| Compound | Space group | System | Method | Remark | Result |
|---|---|---|---|---|---|
| face-centered cubic palladium | - | dilute Al impurity | ML-DFT (r2SCAN) | - | heat of solution from its element -2.68 eV |
| KClO₃ (chlorate of potash) | R3m | - | ML-DFT (r2SCAN) | without LO-TO splitting | highest zone-center phonon frequency 968 cm-1 |
| a-B₂O₃-Al₂O₃-GeO₂-P₂O₅ (16.3 mol% Al₂O₃, 7.7 mol% GeO₂ and 1.9 mol% P₂O₅, balance B₂O₃) | - | - | ML-r2SCAN+rVV10 | a learned potential made the glass | formation energy -2.59 eV/atom |
| MgZn3Ni7Pd9 | Cmme | - | ML-DFT (r2SCAN) | - | formation energy -0.21 eV/atom |